Machine-learning estimates for possibly hypothetical materials (not first-principles results)

We ran ML-HSE06 on a learned potential's paths on Rb diffusion via vacancies in trigonal RbFr2I3 [P-3m1, #164] (ion charge: 1, path: the easiest) and found that its E_mig is 0.62 eV. We ran ML-r²SCAN on a learned potential's paths on O diffusion via vacancies in orthorhombic MgBa2O3 [Immm, #71] (ion charge: -2, path: the easiest) and found that its E_mig is 0.72 eV.